interface of AlN with Mg0.125Cd0.125Zn0.75O on AlN(0001)
functional: ML-HSE06 + SOC
estimated second layer's gap: 2.35 eV